According to ML-r2SCAN+rVV10 with HSE06 band edges, Be at the Li position (BeLi) in LiCuMn₃Te₄ in Pna2₁ (Δμ at the growth limit of lowest defect ΔH_f) (remark: further charges may be stable) has a formation energy (E_F = E_g/2) of 1.14 eV. According to ML-r²SCAN, Ba2CeGeN4 in P2/m has a formation energy from the elements of -0.93 eV/atom. At the ML-r2SCAN with HSE06 band edges level, a Ti₃Ga contact to AlGaN₂ (0001̄) (remark: this method failed a lab check) shows an E_c − E_F at the interface of 0.89 eV. At the ML-r2SCAN+U level, Al₃In₃B₂O₁₀ in Pc (remark: without LO-TO splitting) shows a highest Γ-point phonon frequency of 1240 cm^-1. At the ML-r²SCAN level, TaCu₂Ti₃ in P2₁/m shows a compression modulus of 145 GPa. At the ML-HSE level, Ag2Ti4O9 in P-3c1 shows a high-frequency dielectric constant of 5.35. According to ML-r²SCAN, Lu3Tc on amorphous HfO2 (remark: a learned potential made the glass) has an unrelaxed W_sep of 3.70 J m-2. According to ML-r2SCAN+rVV10, ordered PbTe₀.₇₅S₀.₂₅ in R3̄m has a compression modulus of 46.8 GPa. According to ML-r²SCAN, CaZn3S4 in Pmn21 (remark: without LO-TO splitting) has a highest Γ-point phonon frequency of 349 cm^-1. At the ML-HSE level, LiTlBeF₄ in P2₁/m shows an estimated E_gap of 5.94 eV. At the ML-HSE level, Ta₂O₃(TeO₃)₂ in P2₁/c shows a formation energy from the elements of -2.06 eV/atom. At the ML-HSE level, Y₆ScO₁₂ in R3̄ shows an estimated E_gap of 0.15 eV. According to ML-r²SCAN, Sc5Si3 on InP(001) has an interface energy E_int of -0.70 J m-2. According to ML-r²SCAN, Ba2BN2F in R-3m has an ion-clamped dielectric constant (r²SCAN) of 3.49. At the ML-r2SCAN with HSE06's shift level, amorphous TeS (atomic ratio Te:S = 43:57) (remark: a learned potential made the glass; this method failed a lab check) shows an estimated Tauc bandgap E_g of 0.81 eV. At the ML-HSE06 + SOC level, the interface of In₀.₉₃₇₅Ga₀.₀₆₂₅P₀.₄₃₇₅Sb₀.₅₆₂₅ with In₀.₅₆₂₅Al₀.₃₇₅Ga₀.₀₆₂₅Sb, strained to InSb (001) (remark: this method failed a lab check) shows a valence band offset (In₀.₉₃₇₅Ga₀.₀₆₂₅P₀.₄₃₇₅Sb₀.₅₆₂₅ relative to In₀.₅₆₂₅Al₀.₃₇₅Ga₀.₀₆₂₅Sb) of 0.01 eV. At the ML-r²SCAN level, RhAu₃Sb₂ (010) in P2₁/m shows a work function Φ of 4.71 eV. At the ML-r2SCAN with hybrid band edges level, an AlO₁.₀₉N₀.₂₇/monolayer MoS₂ stack (remark: a learned potential made the glass; this method failed a lab check) shows an electron injection barrier of 2.02 eV. According to ML-r2SCAN with HSE06 band edges, Zn at the Mg position (ZnMg) in Mg₂SO₃ in P2₁/c (remark: further charges may be stable) has an ε(+/0) − E_v of 0.55 eV. According to ML-r2SCAN+U and HSE06, Ra2SrCaV4Ge8O32 in P-3 has a total (electronic + ionic) dielectric constant of 13.6. At the ML-HSE level, YNdAl₂O₆ in R32 (remark: 4f levels left out) shows an estimated E_gap of 6.25 eV. At the ML-r2SCAN+rVV10 level, cubic PtS (100) covered by tetragonal La₂O₂Te (101), coincidence cell 2 (remark: this method failed a lab check) shows a W_sep of 0.91 J m-2. According to ML-r²SCAN, ZrNbMo (010) in Imma has a work function Φ of 3.72 eV. According to an ML model of a learned potential, amorphous Si₂₀Al₁₇.₆Ca₁.₆O₄₆.₉N₁₄ has a mass density of 2.74 g/cm^3.